{"compound": "Rh5Pt8Mo3Ag", "space_group": "Pm, monoclinic", "method": "ML-r2SCAN meta-GGA", "R(650 nm) [%]": 69}
{"compound": "In6Mn6Y", "space_group": "P6/mmm, hexagonal", "method": "ML-r2SCAN meta-GGA", "resistivity–mean free path product along the best axis [×10⁻¹⁶ Ω m²]": 19}
{"compound": "C3K6CdO6", "space_group": "C2/c", "method": "ML-r2SCAN+SOC", "spin-splitting coefficient αCB [eV Å]": 0.000}
{"compound": "FeMn2Ge2", "space_group": "P4/mbm, tetragonal", "method": "ML-r2SCAN meta-GGA", "normalized volume derivative of the magnetic moment, (V/M)(dM/dV)": 0.8}
{"compound": "Hg3Ge5Sb8Te8", "space_group": "Amm2, orthorhombic", "method": "ML-r2SCAN+rVV10", "product of resistivity and electron mean free path along the least favourable axis [×10⁻¹⁶ Ω m²]": 282}
{"compound": "Ga2SrO4", "space_group": "Fd-3m, cubic", "system": "neutral Ga vacancy (VGa), Ga-rich", "method": "ML-r2SCAN meta-GGA", "unrelaxed E_form [eV]": 11}
{"compound": "As5TeSe5", "space_group": "C2/m, monoclinic", "method": "ML-r2SCAN+rVV10", "elastic modulus (E) [GPa]": 39}
{"compound": "Ga4GeSb2Se", "space_group": "I-42m, tetragonal", "method": "ML-r2SCAN+rVV10", "energy of the next conduction band above the lowest one [eV]": 0.9}
{"compound": "ZnAg2SiO4", "space_group": "I-4, tetragonal", "system": "neutral Zn vacancy (VZn), Zn-rich", "method": "ML-r2SCAN+rVV10", "unrelaxed E_form [eV]": 6}
{"compound": "Sr3Ca3SnPt6", "space_group": "Cmcm", "method": "ML-r2SCAN meta-GGA", "elastic anisotropy index Aᵁ": 0.6}
{"compound": "Ga2Ir2Ge", "space_group": "Pbcn, orthorhombic", "method": "ML-r2SCAN meta-GGA", "volume-specific absorption cross-section σ_abs/V of a small sphere in H₂O (400–700 nm) [μm²/μm³]": 13}
{"compound": "SnRh3LaB", "space_group": "Cmcm, orthorhombic", "method": "ML-r2SCAN meta-GGA", "imaginary part of the dielectric constant due to interband transitions at 1.25 eV": 26}
{"compound": "CuPd2B2", "space_group": "P4/mbm, tetragonal", "method": "ML-r2SCAN meta-GGA", "luminous transmittance of a 10 nm thick film [%]": 29}
{"compound": "Rh2LaAsP", "space_group": "P4/nmm, tetragonal", "method": "ML-r2SCAN meta-GGA", "volume-specific absorption cross-section σ_abs/V of a small sphere in H₂O (400–700 nm) [μm²/μm³]": 16}
{"compound": "FeZnSi2S6", "space_group": "P42/m, tetragonal", "method": "ML-r2SCAN+U shifted to the HSE06 gap", "birefringence in the long-wavelength limit": 0.13}
{"compound": "BiRh8La3", "space_group": "R3m, rhombohedral", "method": "ML-r2SCAN meta-GGA", "elastic stiffness constant C33 [GPa]": 214}
{"compound": "GaPd6Nb", "space_group": "P4/mmm, tetragonal", "method": "ML-r2SCAN meta-GGA", "dip reflectance [%]": 60}
{"compound": "FeAg5F8", "space_group": "I-4, tetragonal", "method": "ML-r2SCAN shifted to the HSE06 gap", "ordinary index no at 589 nm (E ⊥ c)": 1.9}
{"compound": "Ag2Mg5Sc", "space_group": "Immm, orthorhombic", "method": "ML-r2SCAN meta-GGA", "cohesive energy per atom [eV per atom]": 2.4}
{"compound": "C6H2F3NO2", "space_group": "P1, triclinic", "method": "ML-r2SCAN+rVV10 shifted to the HSE06 gap", "estimated offset of the absorption onset above the band gap [eV]": 0.08}
{"compound": "Sr(001) on Al2SiO5(001) (andalusite structure)", "method": "ML-r2SCAN+rVV10", "remark": "this method failed a lab check", "contact angle [deg]": 2}
{"compound": "Ba2Cu2In", "space_group": "Cmmm", "method": "ML-r2SCAN meta-GGA", "cohesive energy per atom [eV per atom]": 3.0}
{"compound": "NbScO4", "space_group": "Cmcm, orthorhombic", "method": "ML-r2SCAN meta-GGA", "density of states effective mass of holes [m_0]": 3.7}
{"compound": "Ag5AuSe4", "space_group": "C2/m", "method": "ML-r2SCAN meta-GGA", "atomic volume [Å3/atom]": 21}
{"compound": "Tc2Zr2Cs3Br17", "space_group": "Cm, monoclinic", "method": "ML-r2SCAN+rVV10", "B/G": 2.0}
{"compound": "N2H8ZnCl4", "space_group": "P21/c, monoclinic", "method": "ML-r2SCAN+SOC", "r2SCAN band gap with spin-orbit coupling [eV]": 4.6}
{"compound": "MoLa2Se6", "space_group": "Pbca, orthorhombic", "method": "ML-r2SCAN meta-GGA", "B/G": 2.2}
{"compound": "NiSr6Ba8", "space_group": "P-3, trigonal", "method": "ML-r2SCAN meta-GGA", "remark": "probably metallic, and in good metals electrons carry most of the heat", "minimal lattice thermal conductivity (k_min) [W/(m K)]": 0.20}
{"compound": "CrBaNaH6", "space_group": "F-43m, cubic", "method": "ML-r2SCAN meta-GGA", "VB1–VB2 splitting in the spin channel of the VBM [eV]": 0.00}
{"compound": "Y4PdBNi", "space_group": "Cmcm, orthorhombic", "method": "ML-r2SCAN meta-GGA", "volume-specific absorption cross-section σ_abs/V of a small sphere in H₂O (700–1350 nm) [μm²/μm³]": 6.2}
{"compound": "CsTlCuBr2Cl2", "space_group": "P-1", "method": "ML-r2SCAN+rVV10 shifted to the HSE06 gap", "direct-transition absorption onset at α = 1 × 10⁴ cm⁻¹ [eV]": 1.9}
{"compound": "Rb2TlIO6", "space_group": "R3, rhombohedral", "method": "ML-r2SCAN meta-GGA", "electron effective mass in the ab plane [m_0]": 0.5}